At the ML model of the study of adsorption in HSE06+D4 (starting from r2SCAN's structures) level, the Pr₅Hg₃ (111) surface (Pbam, No. 55) shows a HSE06+D4 adsorption energy of nitrogen of -2.54 eV.
At the ML-r2SCAN level, the Y₂ZrPt₃C₅ (011̄2) surface (R3, No. 146) shows a DFT-r2SCAN CO adsorption energy of -1.77 eV.
According to ML-r2SCAN, Na₂Sr(SO₄)₂ (R3̄m, No. 166) has a G of 27.2 GPa.
At the ML-r2SCAN level, NaPt₃B (P6/mmm, No. 191) shows an E_form of -0.42 eV per atom.